Surrogate-model predictions

I4/mmm HfH2(101) on F-43m AlSb(110); surrogate r²SCAN+rVV10 (remark: this method failed a lab check: work of separation); W_sep 1.26 J/m2
trigonal Ta2C (10-10) on hexagonal Ti3Al (10-10); surrogate r²SCAN+rVV10; W_sep 5.81 J/m2
Im-3m Mo(110) on Im-3m Nb(110); surrogate r²SCAN+rVV10; W_sep 5.02 J/m2
hexagonal TaSi2 (10-11) on orthorhombic SnS (100); surrogate r²SCAN+rVV10 (remark: this method failed a lab check: work of separation); W_sep 1.04 J/m2
tetragonal Ca3BN3 (110) on tetragonal ScPO4 (110); surrogate r²SCAN+rVV10; W_sep 0.84 J/m2
trigonal ThCu2P2 (10-11) on orthorhombic AlInN2 (100) [wurtzite (11-20)]; surrogate r²SCAN+rVV10; W_sep 1.62 J/m2
rhombohedral Ni3C (10-14) on orthorhombic Ag2SO4 (011); surrogate r²SCAN+rVV10 (remark: this method failed a lab check: work of separation); W_sep 2.07 J/m2
cubic PrCd (110) on cubic MgSe2 (110); surrogate r²SCAN+rVV10 (remark: this method failed a lab check: work of separation); W_sep 2.26 J/m2
P6422 TaSi2(0001) on P63/mmc Nb2AlC(0001); surrogate r²SCAN+rVV10; W_sep 5.25 J/m2
cubic PrCd (100) on rhombohedral RbLaSe2 (0001); surrogate r²SCAN+rVV10 (remark: this method failed a lab check: work of separation); W_sep 0.36 J/m2
hexagonal NbB2 (11-20) on triclinic HfZrO4 (101) [baddeleyite (-101)]; surrogate r²SCAN+rVV10 (remark: this method failed a lab check: work of separation); W_sep 2.3 J/m2
P-43m Cu3VS4(100) on Cmc21 K2Se3(010); surrogate r²SCAN+rVV10; W_sep 0.93 J/m2